Surrogate-model predictions

zincblende Si0.5Ge0.5 (F-43m, #216), P–Li complex (P(Ge)–Li(i)), an ordered alloy by ML-predicted HSE06 -> binding energy (positive if they attract) (P_Ge(+1) + Li_i(+1) + 2 e⁻ → P_Ge–Li_i(0)) 0.18 eV
Ge, Cu–H complex (Cu(i)–H(i)) by estimated HSE06 -> binding energy (positive if they attract) (between neutral defects) 1.52 eV
4H-SiC (P63mc), F on C's site next to Pd on Si's site by estimated HSE06 -> binding energy (positive if they attract) (F_C(+1) + Pd_Si(0) → F_C–Pd_Si(+1)) 3.16 eV
CuAu-type In0.5Ga0.5As, Be–Nb complex (Be(Ga)–Nb(Ga)), an ordered alloy by ML-HSE06 -> binding energy (positive if they attract) (Fermi level at the valence band's top) 0.51 eV
GaAs (gallium arsenide), In–Fe complex (In(Ga)–Fe(i)) by surrogate HSE06 -> binding energy (positive if they attract) (between neutral defects) 0.03 eV
h-BN (P63/mmc, #194), Ag–vacancy complex (Ag(B)–V(N)) by ML-HSE06 -> binding energy (positive if they attract) (Ag_B(-1) + v_N(+1) → Ag_B–v_N(0)) 5.55 eV
rhombohedral LaAlO3 (R-3c, #167), F–Na complex (F(O)–Na(La)) by ML-HSE06 -> binding energy (positive if they attract) (between neutral defects) 5.36 eV
GaN (gallium nitride), Mo–Cr complex (Mo(Ga)–Cr(i)) by estimated HSE06 -> binding energy (positive if they attract) (between neutral defects) 1.22 eV
α-quartz SiO2 (P3221, #154), P–Li complex (P(Si)–Li(i)) by ML-HSE06 -> binding energy (positive if they attract) (P_Si(+1) + Li_i(+1) → P_Si–Li_i(+2)) -1.33 eV
monoclinic Ga2O3, Ti–C complex (Ti(Ga)–C(i)) by ML-predicted HSE06 -> binding energy (positive if they attract) (between neutral defects) 0.34 eV
monoclinic ZrO2, Ga–K complex (Ga(Zr)–K(Zr)) by ML-estimated HSE06 -> binding energy (positive if they attract) (Fermi level at mid-gap) 0.19 eV
sapphire (Al2O3), B–Sn complex (B(Al)–Sn(Al)) by ML-estimated HSE06 -> binding energy (positive if they attract) (B_Al(0) + Sn_Al(+1) → B_Al–Sn_Al(+1)) 0.42 eV
ordered Hf0.5Zr0.5O2 (Pc, #7), Re–Y complex (Re(Zr)–Y(Zr)), an ordered alloy by ML-HSE06 -> binding energy (positive if they attract) (Re_Zr(+2) + Y_Zr(-1) → Re_Zr–Y_Zr(+1)) 0.39 eV
rutile GeO2, Ca–F complex (Ca(Ge)–F(O)) by estimated HSE06 -> binding energy (positive if they attract) (Fermi level at mid-gap) 1.5 eV
zinc-blende GaSb (F-43m), As on Sb's site next to interstitial vanadium (V, which isn't a vacancy) by surrogate HSE06 -> binding energy (positive if they attract) (between neutral defects) 0.21 eV
C (Fd-3m), Al on C's site next to interstitial Ni by ML-estimated HSE06 -> binding energy (positive if they attract) (Al_C(-1) + Ni_i(0) → Al_C–Ni_i(-1)) 0.63 eV
ZrSiO4 (I41/amd), F on O's site next to S on O's site by surrogate HSE06 -> binding energy (positive if they attract) (between neutral defects) 0.37 eV
hexagonal La2O3, Cl–vacancy complex (Cl(O)–V(La)) by ML-estimated HSE06 -> binding energy (positive if they attract) (Cl_O(+1) + v_La(-1) → Cl_O–v_La(0)) 1.86 eV
Si, Br–Co complex (Br(Si)–Co(i)) by surrogate HSE06 -> binding energy (positive if they attract) (Br_Si(0) + Co_i(0) → Br_Si–Co_i(0)) 0.98 eV
alpha-CaF2, Ga–Si complex (Ga(F)–Si(F)) by ML-HSE06 -> binding energy (positive if they attract) (between neutral defects) 3.93 eV
HfSiO4 (I41/amd, #141), Ga–Mn complex (Ga(Hf)–Mn(Hf)) by surrogate HSE06 -> binding energy (positive if they attract) (Ga_Hf(-1) + Mn_Hf(-2) → Ga_Hf–Mn_Hf(-3)) -0.51 eV
o-HfO2 (Pca21, #29), Cu–Lu complex (Cu(Hf)–Lu(Hf)) by estimated HSE06 -> binding energy (positive if they attract) (Cu_Hf(-1) + Lu_Hf(-1) → Cu_Hf–Lu_Hf(-2)) 0.22 eV
GaP (gallium phosphide), In–Ni complex (In(Ga)–Ni(Ga)) by ML-predicted HSE06 -> binding energy (positive if they attract) (between neutral defects) 0.03 eV
bixbyite In2O3, C–Na complex (C(O)–Na(i)) by ML-predicted HSE06 -> binding energy (positive if they attract) (C_O(+2) + Na_i(+1) + 3 e⁻ → C_O–Na_i(0)) 0.06 eV
2H-MoS2, N–Zr complex (N(S)–Zr(Mo)) by ML-HSE06 -> binding energy (positive if they attract) (N_S(0) + Zr_Mo(-2) + h⁺ → N_S–Zr_Mo(-1)) 0.62 eV
AlAs (aluminum arsenide), Mg–Cl complex (Mg(Al)–Cl(i)) by ML-HSE06 -> binding energy (positive if they attract) (Mg_Al(-1) + Cl_i(-1) → Mg_Al–Cl_i(-2)) 0.01 eV
sinoite (Si2N2O), C–Sc complex (C(Si)–Sc(Si)) by ML-estimated HSE06 -> binding energy (positive if they attract) (Fermi level at the valence band's top) 0.97 eV
ZnSe (zinc selenide), Re–vacancy complex (Re(Zn)–V(Zn)) by ML-predicted HSE06 -> binding energy (positive if they attract) (Re_Zn(+1) + v_Zn(-2) → Re_Zn–v_Zn(-1)) 0.91 eV
wurtzite BeO (P63mc), In on Be's site next to Zr on Be's site by surrogate HSE06 -> binding energy (positive if they attract) (In_Be(-1) + Zr_Be(-1) → In_Be–Zr_Be(-2)) 1.63 eV
antiferrodistortive SrTiO3, Al–N complex (Al(Sr)–N(O)) by estimated HSE06 -> binding energy (positive if they attract) (Al_Sr(+1) + N_O(+3) → Al_Sr–N_O(+4)) 0.79 eV
InGaZnO4 (indium gallium zinc oxide) (P2/m, #10), Na–Sr complex (Na(Zn)–Sr(Zn)), an ordered alloy by ML-predicted HSE06 -> binding energy (positive if they attract) (Fermi level at mid-gap) 0.04 eV
C-type Sc2O3, F–Ti complex (F(O)–Ti(Sc)) by surrogate HSE06 -> binding energy (positive if they attract) (Fermi level at mid-gap) -0.24 eV